A fitted model's guesses for known or invented materials.

Q: What does ML-r²SCAN+rVV10 with HSE06 band edges give for a Se-on-Ge antisite defect in germanium diselenide (GeSe2) (space group I4_1/acd, #142) (in the growth regime where the defect forms most readily) (remark: further charges may be stable)?
A: The defect formation energy E^f for a mid-gap Fermi level is 1.60 eV.

Q: What does ML-r²SCAN+rVV10 with HSE06 band edges give for a Br atom occupying a S lattice site in ScAsS3 (space group Pnma, #62) (in the growth regime where the defect forms most readily) (remark: further charges may be stable)?
A: The defect formation energy E^f for a mid-gap Fermi level is 0.46 eV.

Task: estimate the ML-r²SCAN with HSE06 band edges result for a Cd monovacancy in cadmium orthotellurate (Cd3TeO6) (space group R-3, #148) (in the growth regime where the defect forms most readily) (remark: further charges may be stable).
Answer: defect formation energy E^f for a mid-gap Fermi level 3.82 eV

Task: estimate the ML-r²SCAN with HSE06 band edges result for an O atom occupying a P lattice site in Ba2MgGa2P4 (space group C2/m, #12) (in the growth regime where the defect forms most readily) (remark: further charges may be stable).
Answer: defect formation energy E^f for a mid-gap Fermi level 1.52 eV

Task: estimate the ML-r²SCAN with HSE06 band edges result for a La atom occupying a Ba lattice site in ordered Ba1.5Sr0.5Si (space group Ibam, #72) (in the growth regime where the defect forms most readily) (remark: further charges may be stable).
Answer: defect formation energy E^f for a mid-gap Fermi level -0.13 eV

Task: estimate the ML-r²SCAN with HSE06 band edges result for a H-on-Cr antisite defect in VCrH20C36O10 (space group P1, #1) (in the growth regime where the defect forms most readily) (remark: further charges may be stable).
Answer: defect formation energy E^f for a mid-gap Fermi level 2.64 eV

Task: estimate the ML-r²SCAN with HSE06 band edges result for a Sc atom occupying a Na lattice site in Cs3Na2Al3TiF18 (space group R3m, #160) (in the growth regime where the defect forms most readily) (remark: further charges may be stable).
Answer: defect formation energy E^f for a mid-gap Fermi level -2.33 eV

Task: estimate the ML-r²SCAN with HSE06 band edges result for a Na-on-Fe antisite defect in NaFeB2O5 (space group P-1, #2) (in the growth regime where the defect forms most readily) (remark: further charges may be stable).
Answer: defect formation energy E^f for a mid-gap Fermi level 2.33 eV

Task: estimate the ML-r²SCAN with HSE06 band edges result for an O-on-Sr antisite defect in Ba2Sr3MnGe4O12 (space group Pmn2_1, #31) (in the growth regime where the defect forms most readily) (remark: further charges may be stable).
Answer: defect formation energy E^f for a mid-gap Fermi level 2.50 eV

Q: What does ML-r²SCAN+rVV10 with HSE06 band edges give for a Si atom occupying a Ga lattice site in Li5GaS4 (space group P2_1/m, #11) (in the growth regime where the defect forms most readily) (remark: further charges may be stable)?
A: The defect formation energy E^f for a mid-gap Fermi level is 0.34 eV.

Q: What does ML-r²SCAN+rVV10 with HSE06 band edges give for a Se-on-Si antisite defect in SiTeSe (space group P4_2/nmc, #137) (in the growth regime where the defect forms most readily) (remark: further charges may be stable)?
A: The defect formation energy E^f for a mid-gap Fermi level is 1.96 eV.

Task: estimate the ML-r²SCAN+rVV10 with HSE06 band edges result for the H interstitial in Ag2Y2Se3S (space group C2, #5) (in the growth regime where the defect forms most readily) (remark: further charges may be stable).
Answer: defect formation energy E^f for a mid-gap Fermi level 1.77 eV

Q: What does ML-r²SCAN+rVV10 with HSE06 band edges give for a Ge monovacancy in GaGeAsSe (space group P-3m1, #164) (in the growth regime where the defect forms most readily) (remark: further charges may be stable)?
A: The defect formation energy E^f for a mid-gap Fermi level is 1.47 eV.

Task: estimate the ML-r²SCAN with HSE06 band edges result for a C monovacancy in germanium carbide (GeC) (space group F-43m, #216) (in the growth regime where the defect forms most readily) (remark: further charges may be stable).
Answer: defect formation energy E^f for a mid-gap Fermi level 2.95 eV

Task: estimate the ML model of the study of a defect (r²SCAN, against HSE06's band edges, with one trapped carrier's self-interaction removed) result for Mg on La's site in LaVO4 (space group I41/amd) (remark: further charges may be stable).
Answer: defect formation enthalpy at mid-gap EF under the growth conditions most favourable to the defect 2.02 eV

Q: What does ML-r²SCAN with HSE06 band edges give for Cl on O's site in Mg3ZnO4 (space group Pmmm) (in the growth that favours it most) (remark: further charges may be stable)?
A: The defect formation energy E^f for a mid-gap Fermi level is 2.58 eV.

Q: What does an ML model of the study of a defect (r²SCAN, against HSE06's band edges) give for a Mg atom occupying a Sc lattice site in scandium(III) selenide (Sc2Se3) (space group Fddd, #70) (remark: further charges may be stable)?
A: The defect formation enthalpy at mid-gap EF under the growth conditions most favourable to the defect is 0.22 eV.

Q: What does ML-r²SCAN+rVV10 with HSE06 band edges give for Br on Se's site in BaSe (space group Fm-3m) (in the growth that favours it most) (remark: further charges may be stable)?
A: The defect formation energy E^f for a mid-gap Fermi level is -1.29 eV.

Q: What does ML-r²SCAN+rVV10 with HSE06 band edges give for S vacancy in Ga6S7 (space group P21/m) (in the growth that favours it most) (remark: further charges may be stable)?
A: The defect formation energy E^f for a mid-gap Fermi level is 1.31 eV.

Task: estimate the ML-r²SCAN with HSE06 band edges result for a Cl atom occupying an O lattice site in beryllia (BeO) (space group P6_3mc, #186) (in the growth regime where the defect forms most readily) (remark: further charges may be stable).
Answer: defect formation energy E^f for a mid-gap Fermi level 2.86 eV

Q: What does ML-r²SCAN with HSE06 band edges give for a Ca atom occupying a La lattice site in La2MgGeO6 (space group R-3, #148) (in the growth regime where the defect forms most readily) (remark: further charges may be stable)?
A: The defect formation energy E^f for a mid-gap Fermi level is -0.57 eV.

Q: What does ML-r²SCAN with HSE06 band edges give for P vacancy in Na4Li3Be4P17 (space group C2/c) (in the growth that favours it most) (remark: further charges may be stable)?
A: The defect formation energy E^f for a mid-gap Fermi level is 1.79 eV.

Task: estimate the ML model of the study of a defect (r²SCAN, against HSE06's band edges) result for an As atom occupying a Se lattice site in iridium(III) selenide (Ir2Se3) (space group R-3c, #167) (remark: further charges may be stable).
Answer: defect formation enthalpy at mid-gap EF under the growth conditions most favourable to the defect 0.45 eV

Q: What does an ML model of the study of a defect (r²SCAN, against HSE06's band edges) give for a B atom occupying a Ge lattice site in magnesium germanium arsenide (MgGeAs2) (space group I-42d, #122) (remark: further charges may be stable)?
A: The defect formation enthalpy at mid-gap EF under the growth conditions most favourable to the defect is 1.26 eV.

Task: estimate the ML-r²SCAN with HSE06 band edges result for Al on Si's site in CaMgSi2O6 (space group C2/c) (in the growth that favours it most) (remark: further charges may be stable).
Answer: defect formation energy E^f for a mid-gap Fermi level 0.31 eV

Q: What does an ML model of the study of a defect (r²SCAN+rVV10, against HSE06's band edges) give for Co on Al's site in GaAl3Sb4 (space group P-43m) (remark: further charges may be stable)?
A: The defect formation enthalpy at mid-gap EF under the growth conditions most favourable to the defect is 1.72 eV.

Task: estimate the ML-r²SCAN with HSE06 band edges result for a N atom occupying an O lattice site in CuVO3 (space group R-3, #148) (in the growth regime where the defect forms most readily) (remark: further charges may be stable).
Answer: defect formation energy E^f for a mid-gap Fermi level 2.58 eV

Task: estimate the ML-r²SCAN with HSE06 band edges result for the Dy self-interstitial in CsDyO2 (space group R-3m, #166) (in the growth regime where the defect forms most readily) (remark: further charges may be stable).
Answer: defect formation energy E^f for a mid-gap Fermi level 3.88 eV

Task: estimate the ML-r²SCAN with HSE06 band edges result for a Gd atom occupying a Sr lattice site in Sr2Ti3O8 (space group C2/m, #12) (in the growth regime where the defect forms most readily) (remark: further charges may be stable).
Answer: defect formation energy E^f for a mid-gap Fermi level -1.83 eV

Task: estimate the ML model of the study of a defect (r²SCAN+rVV10, against HSE06's band edges) result for the H interstitial in Hg2CdTe2S (space group Cmc2_1, #36) (remark: further charges may be stable).
Answer: defect formation enthalpy at mid-gap EF under the growth conditions most favourable to the defect 1.00 eV

Task: estimate the ML-r²SCAN+rVV10 with HSE06 band edges result for Mg on In's site in CuInTe2 (space group I-42d) (in the growth that favours it most) (remark: further charges may be stable).
Answer: defect formation energy E^f for a mid-gap Fermi level 0.04 eV

Task: estimate the ML model of the study of a defect (r²SCAN, against HSE06's band edges) result for a F atom occupying an O lattice site in BaNiO2 (space group P4/nmm, #129) (remark: further charges may be stable).
Answer: defect formation enthalpy at mid-gap EF under the growth conditions most favourable to the defect 0.95 eV